Approximate values from a learned model for real and hypothetical materials.

Calculations on a ScW$_3$Zr$_2$(110) slab (P4$_3$32) with ML-r2SCAN meta-GGA yield a work function of 3.56 eV.
With ML-r2SCAN+rVV10, we obtain for Cr(110)/IrSi(010) (remark: this method failed a lab check) a work of separation of 4.51 J/m².
With ML-r2SCAN meta-GGA, we obtain for a dilute Ti solute in erbium (Im$\bar{3}$m) a heat of solution from its element of 0.76 eV.
With ML-r2SCAN+rVV10, we obtain for ordered GaTe$_{0.5}$Se$_{0.5}$ (C2/m) (remark: without LO-TO splitting) a top optical phonon of 294 cm⁻¹.
With ML-r2SCAN+rVV10, we obtain for RuAl(110)/ZrSi$_2$(001) (remark: this method failed a lab check) a work of separation of 3.81 J/m².
Calculations on the 1T-TaS$_2$–single-layer MoTe$_2$ interface with ML-r2SCAN+rVV10 with HSE06 band edges (remark: this method failed a lab check) yield an electron barrier of 1.16 eV.
Calculations on N replacing O (NO) in schafarzikite-type zinc antimonite with ML-HSE06 hybrid DFT (remark: further charges may be stable) yield a transition level above valence band (0/-1) of 1.17 eV.
Calculations on Lu$_2$Sr$_7$C$_7$O$_{25}$ (P1) with ML-DD-r2SCANH yield an estimated band gap of 8.86 eV.
With ML-HSE06 hybrid DFT, we obtain for F replacing S (FS) in InAgSeS (Cc) (remark: further charges may be stable) a transition level above valence band (0/-1) of 1.22 eV.
Calculations on a Pt$_2$Si/Ge(110) stack with ML-r2SCAN with HSE06 band edges (remark: this method failed a lab check) yield an electron barrier of 0.63 eV.
With ML-r2SCAN with HSE06 band edges, we obtain for N replacing S (NS) in ZnBe$_4$Mg$_3$S$_8$ (C2/c) (remark: further charges may be stable) a transition level above valence band (0/-1) of 0.69 eV.
Calculations on Pnma SrSnO3(010) on P42/nmc HfO2(100) with ML-r2SCAN+rVV10 with HSE06 band edges yield a valence offset (film less substrate) of 0.19 eV.